These calculated values have been blurred a little, so none is exact.

Density functional theory with approximate r2SCAN+rVV10 with HSE06 band edges puts the valence band step from ZrSeS to ZrSSe for ZrSeS/ZrSSe bilayer (remark: this method failed a lab check: barrier for holes) at about -0.2 eV.
With approximate r2SCAN+rVV10 with HSE06 band edges, the valence band step from ZrNBr to Bi2Te3 for ZrNBr/Bi2Te3 bilayer (remark: this method failed a lab check: barrier for holes) is about 1.41 eV.
Approximate r2SCAN+rVV10 with HSE06 band edges valence band step from PtTeS to GaSe for PtTeS on GaSe (remark: this method failed a lab check: barrier for holes): about -0.12 eV.
What does approximate r2SCAN+rVV10 with HSE06 band edges give for the valence band step from MoTe2 to arsenene of MoTe2/arsenene bilayer (remark: this method failed a lab check: barrier for holes)? -0.47 eV.
The valence band step from BiOI to WS2 obtained with approximate r2SCAN+rVV10 with HSE06 band edges for BiOI/WS2 bilayer (remark: this method failed a lab check: barrier for holes) is about 1.37 eV.
For BiOCl/LaOBr bilayer (remark: this method failed a lab check: barrier for holes), the valence band step from BiOCl to LaOBr expected from approximate r2SCAN+rVV10 with HSE06 band edges is about 0.17 eV.
Turning to GaSe/HfNCl bilayer (remark: this method failed a lab check: barrier for holes), the approximate r2SCAN+rVV10 with HSE06 band edges valence band step from GaSe to HfNCl amounts to about -1.51 eV.
Based on approximate r2SCAN+rVV10 with HSE06 band edges, the valence band step from MoSi2N4 to PbFI for MoSi2N4 on PbFI (remark: this method failed a lab check: barrier for holes) is estimated at about -0.97 eV.
We consider WTe2/PbI2 bilayer (remark: this method failed a lab check: barrier for holes), for which the approximate r2SCAN+rVV10 with HSE06 band edges valence band step from WTe2 to PbI2 is -2.46 eV.
Applied to ZrNI/MoSe2 bilayer (remark: this method failed a lab check: barrier for holes), approximate r2SCAN+rVV10 with HSE06 band edges gives the valence band step from ZrNI to MoSe2 as -0.22 eV.
Our approximate r2SCAN+rVV10 with HSE06 band edges estimate of the valence band step from Sb2Te3 to SbI3 for Sb2Te3/SbI3 bilayer (remark: this method failed a lab check: barrier for holes) is about -1.5 eV.
For reference, the approximate r2SCAN+rVV10 with HSE06 band edges valence band step from WSi2N4 to In2Se3-oct for WSi2N4 on In2Se3-oct (remark: this method failed a lab check: barrier for holes) is about -0.7 eV.
The valence band step from WSeS to GaSe that approximate r2SCAN+rVV10 with HSE06 band edges assigns to WSeS/GaSe bilayer (remark: this method failed a lab check: barrier for holes) is about -0.17 eV.
Q: What is the approximate r2SCAN+rVV10 with HSE06 band edges valence band step from GaS to Sb2Te3 for GaS/Sb2Te3 bilayer (remark: this method failed a lab check: barrier for holes)? A: about 1.6 eV.
In the case of GaS/ZrS3 bilayer (remark: this method failed a lab check: barrier for holes), the valence band step from GaS to ZrS3 from approximate r2SCAN+rVV10 with HSE06 band edges is 0.3 eV.
Q: What is the approximate r2SCAN+rVV10 with HSE06 band edges valence band step from SiH to antimonene for SiH/antimonene bilayer (remark: this method failed a lab check: barrier for holes)? A: about 0.50 eV.
With approximate r2SCAN+rVV10 with HSE06 band edges, the valence band step from PtS2 to HfS2 for PtS2/HfS2 bilayer (remark: this method failed a lab check: barrier for holes) is 0.47 eV.
In approximate r2SCAN+rVV10 with HSE06 band edges, the valence band step from arsenene to ZrNI associated with arsenene/ZrNI bilayer (remark: this method failed a lab check: barrier for holes) is 0.3 eV.
